Machine-learning estimates, not calculations

cubic NdZn(100)/orthorhombic Sn₂S₃(001) interface | estimated r2SCAN+rVV10 (remark: this method failed a lab check: work of separation) | work of separation: 3.3 J/m²
tetragonal Hf₂Si(001)/tetragonal BaHBr(001) interface | estimated r2SCAN+rVV10 (remark: this method failed a lab check: work of separation) | work of separation: 0.7 J/m²
Fd-3m HfMo2(100) on R-3c LaAlO3(01-12) | estimated r2SCAN+rVV10 (remark: this method failed a lab check: work of separation) | work of separation: 2.8 J/m²
SnSe(010) (Cmcm)/cubic RbBr(100) interface | estimated r2SCAN+rVV10 | work of separation: 0.3 J/m²
R-3m Ti8C5(0001) on P6/mmm ZrB2(0001) | estimated r2SCAN+rVV10 | work of separation: 8.1 J/m²
SiC(110) (F4̄3m)/cubic NiO(100) interface | estimated r2SCAN+rVV10 | work of separation: 2.3 J/m²
tetragonal SrGa₄(112)/cubic HfPdSn(100) interface | estimated r2SCAN+rVV10 (remark: this method failed a lab check: work of separation) | work of separation: 2.2 J/m²
orthorhombic Cr₃C₂(001)/cubic LaPt₂(111) interface | estimated r2SCAN+rVV10 | work of separation: 3.1 J/m²
orthorhombic P(010)/cubic LiZnN(100) interface | estimated r2SCAN+rVV10 | work of separation: 0.7 J/m²
cubic NiSi₂(110)/cubic KH(110) interface | estimated r2SCAN+rVV10 (remark: this method failed a lab check: work of separation) | work of separation: 1.3 J/m²
rhombohedral Bi₃Se₄(0001)/rhombohedral Sb₂Te₂Se(0001) interface | estimated r2SCAN+rVV10 (remark: this method failed a lab check: work of separation) | work of separation: 0.3 J/m²
cubic LaNi₂(100)/orthorhombic SrGd₂O₄(001) interface | estimated r2SCAN+rVV10 (remark: this method failed a lab check: work of separation) | work of separation: 1.4 J/m²
Fm-3m TbTe(100) on C2/c LiTa3O8(010) | estimated r2SCAN+rVV10 (remark: this method failed a lab check: work of separation) | work of separation: 1 J/m²
cubic Al(100)/cubic ScNiBi(110) interface | estimated r2SCAN+rVV10 (remark: this method failed a lab check: work of separation) | work of separation: 1.9 J/m²
cubic Na(110)/cubic Li₂AgSb(110) interface | estimated r2SCAN+rVV10 (remark: this method failed a lab check: work of separation) | work of separation: 0.7 J/m²
orthorhombic PtGe₂(010)/tetragonal Zr₃Te(100) interface | estimated r2SCAN+rVV10 | work of separation: 2.6 J/m²